{"formula": "Ga2TlCsI4", "sg": "P2/m", "xc": "ML-DFT-HSE06", "estimated spin-orbit-corrected direct band-gap energy [eV]": 2.28}
{"formula": "AlGaNi2Co2Ti2", "sg": "P-4m2", "xc": "ML-DFT-r2SCAN", "C66 [GPa]": 70.6}
{"formula": "MnHgNiF6", "sg": "P4_2nm", "xc": "ML-r2SCAN+U and HSE06", "maximum thickness-mode electromechanical coupling coefficient k_t² [%]": 0.08}
{"formula": "Al8Ga8Hf7Rh", "sg": "P1", "xc": "ML-DFT-r2SCAN", "average volume per atom [Å3/atom]": 17.1}
{"formula": "Pd3Cu3Cr2V5Zr11", "sg": "P4mm", "xc": "ML-DFT-r2SCAN", "reflectance at 633 nm [%]": 56.9}
{"formula": "CuTiZr", "sg": "I4mm", "xc": "ML-DFT-r2SCAN", "imaginary part of the dielectric constant due to interband transitions at 0.5 eV": 55}
{"formula": "F-43m GaN(110)/R-3c ScF3(10-14) junction", "xc": "ML-r2SCAN+rVV10", "shortest interatomic distance across the interface [Å]": 1.86}
{"formula": "Mg2Ir3Sn2", "sg": "R3m", "xc": "ML-DFT-r2SCAN", "T_MFA [K]": 75}